A fitted model's guesses for known or invented materials (not calculations):

ML-r2SCAN+U and HSE06 run on Ca3CoMnO6 (space group R-3c) finished: low-frequency dielectric constant = 14.2